Approximate values: calculated results with some random noise added.

If you need the transition level above valence band (+3/+1) for Ge_Si–F_C in 4H-silicon carbide (#186), approximate hybrid DFT (HSE06) gives about 0.93 eV.
In the approximate HSE06 with spin–orbit coupling description of P substituting for Ge in the amorphous layer at the Ti0.62(Si,Ge)0.38/Si0.5Ge0.5 interface (site 4, coordinated by 4 Ti, 1 Ge and 2 Si, sample 1), the segregation energy from the bulk is about -1.6 eV.
Approximate HSE06 with spin–orbit coupling predicts the hole barrier from the first layer into the second for GaAs0.9375Sb0.0625/In0.3125Ga0.6875P on GaAs(001) to be about 0.4 eV.
Here the transition level above valence band (+3/+2) for N on O's site next to N on O's site in HfO2 (Pca21) is given by approximate DFT (r2SCAN) as about 1.46 eV.
Approximate hybrid DFT (HSE06) migration barrier (along [0 1 0]) for Y migration by the vacancy mechanism in Al2O3 (C2/m, θ-phase, on Al's site, paired with a vacancy of Al, charge -3): about 2.92 eV.
When ZnSe(110) with a RuIn3(101) overlayer is treated with approximate r2SCAN+rVV10 with HSE06 band edges, the valence offset (film less substrate) is about 1.05 eV.
For the transition level above valence band (-2/-4) for B on Si's site next to P on Si's site in HfSiO4 (I41/amd) (remark: some electrons of B_Si–P_Si(-4) may be the host's own; B_Si–P_Si(-4) may not be converged), the approximate hybrid DFT (HSE06) value is about 6.93 eV.
Modelling Al in place of Ge or Si at the interface of Ge on Si(110) (1.59×10¹⁴ per cm²) with approximate DFT (r2SCAN), one finds that the energy relative to the main interface site (in place of Ge, in the first atomic layer of Ge) is about 0.1 eV.
Entry for I in Pt at 450 K: approximate DFT (r2SCAN) free energy of segregation to grain boundaries = about -1.02 eV.
For the transition level above valence band (0/-3) for V_Si–F_O in hafnium silicate (HfSiO4) (#141) (remark: the host may rearrange around F_O–v_Si(0); F_O–v_Si can rearrange into a lower defect), the approximate PBE0 value is about 3.00 eV.
[approximate r2SCAN+rVV10 with HSE06 band edges] The hole barrier from the lower sheet into the upper for a WTeS/MoxW1−xTe2 (x = 0.5) van der Waals heterostructure (remark: this method failed a lab check: barrier for holes) is about 1.48 eV.
Within the approximate DFT (r2SCAN) approximation, the upper bound on the migration barrier (in all three dimensions) for Sb_i diffusion in germania (GeO2) (#152, α-quartz, +3 charge state) takes the value 0.7 eV.
The transition level above valence band (-2/-3) for Ti_Hf–Sr_Hf in ferroelectric orthorhombic hafnia, according to approximate DFT (r2SCAN), is 4.00 eV.
